Task: estimate the ML-HSE06+D3 result for YCoW3Se12 (space group P312).
Answer: estimated band gap 1.03 eV

Task: estimate the ML-HSE result for Cr₂Al₄Sb₄Te₂Se₇ (space group P2₁/m).
Answer: estimated band gap 0.73 eV

Task: estimate the ML-HSE result for Sc4PdSeS2 (space group P2/m).
Answer: estimated band gap 0.00 eV

Task: estimate the ML-DD-RSH-CAM with spin-orbit coupling result for Sn₂PtSe₆ (space group C2/m).
Answer: estimated band gap 1.15 eV